Estimates, from a fitted model

compound | ML-estimated bulk modulus [GPa]
Cs4Ga2Ge8O21, 59
H2Cl, 4.58
Fe4In2O9, 188
monoclinic S5Sc6 (C2/m, No. 12), 98
KNiS2, 27.8
AgBr3O3STi, 18.6
TiZn0.06B1.91, 241
Fe2Se3, 34.4
SnSrZn, 42.4
Sb4Pb6.97Co0.03S13, 30.0
Al1.85Ga0.15O3, 239
Ir0.41Re0.59, 370
CCo3Dy2N9Si4, 165
HfS4Zn2, 60
Ce0.95La0.05Sb, 69
V3Si2In2, 124